Machine-learning estimates, not calculations

Compound & Functional & Remark & Work per unit area to separate the interface into two free surfaces [J m-2] \\
\hline
Fm-3m CaO(100)/Pmc2_1 ScAlN2(110) [wurtzite (10-10)] & ML-estimated r2SCAN+rVV10 & - & 1.41 \\
Pm-3m Ti3AlC(111)/R-3m B6P(0001) & ML-estimated r2SCAN+rVV10 & this method failed a lab check: work of separation & 4.85 \\
Pm-3n V3Si(100)/Ibam V6Si5(010) & ML-estimated r2SCAN+rVV10 & - & 4.51 \\
P-6m2 MoC(11-20)/Pm-3m ZrIr3(111) & ML-estimated r2SCAN+rVV10 & - & 5.27 \\
Pm-3m ZrIr3(110)/Fm-3m PtIn2(110) & ML-estimated r2SCAN+rVV10 & - & 3.26 \\
P6/mmm ScB2(0001)/P4/mmm CoPt(001) & ML-estimated r2SCAN+rVV10 & - & 5.84 \\
P6_3mc ZnO(10-10)/Fm-3m SrSe(100) & ML-estimated r2SCAN+rVV10 & - & 0.9 \\
I4_1/amd Mo2N(101)/P6_3/mmc PtSn(10-10) & ML-estimated r2SCAN+rVV10 & - & 3.13 \\
Pnma HfSi(001)/Fm-3m NiSi2(111) & ML-estimated r2SCAN+rVV10 & - & 2.89 \\
I4/mmm ZrAl3(101)/Fm-3m TiN(100) & ML-estimated r2SCAN+rVV10 & - & 1.76 \\
Ccce AuSn4(001) on R-3m CuInO2(01-12) & ML-estimated r2SCAN+rVV10 & this method failed a lab check: work of separation & 0.84 \\
Cmcm VB(010)/Pnma Ir3Si4(100) & ML-estimated r2SCAN+rVV10 & - & 4.71 \\